Ho2Mn2O7 (space group Fd-3m), (331) surface / ML-r²SCAN / surface energy 1.7 J/m2
Ce5As4Ge (space group Immm, No. 71), (100) face / ML-r²SCAN / surface energy 0.8 J/m2